README: all listed values are machine-learned estimates of what the stated method would give and should not be cited as calculations or measurements. Some random noise has been added.

Note that the ML-predicted HSE06 pairing energy (isolated neutral defects minus neutral pair, positive if bound) for an interstitial Li atom as a nearest neighbour of Ru occupying one Ge site in germanium is 1.10 eV.
For the neutral complex binding energy for the N_i defect and interstitial Pd side by side in Ge, the ML-predicted HSE06 value is 1.4 eV.
The ML-predicted HSE06 prediction for the binding energy (energy released when two neutral defects form a neutral pair) of a defect pair in SiGe, ordered as zinc blende (the real alloy is random) with the As_Ge substitutional defect next to Ba on the Ge sublattice is about 1.3 eV.
Estimated pairing energy (isolated neutral defects minus neutral pair, positive if bound) for substitutional Br on the Si site as a nearest neighbour of a single Ga atom replacing Si in SiGe (F-43m) (ML-predicted HSE06): 1.31 eV.
The ML-predicted HSE06 number for the interstitial binding energy (relative to the existing neutral cluster and a distant neutral interstitial, positive if bound) of a vacancy whose nearest neighbours include three As in Si (Fd-3m) with a single Nb interstitial attached is 1.69 eV.
